Surrogate-model predictions

According to ML-r2SCAN+rVV10, a film of TaP (101) (I4_1md) on TlBr (110) (Pm-3m) (remark: this method failed a lab check: work of separation) has a work of separation of 0.8 J m⁻².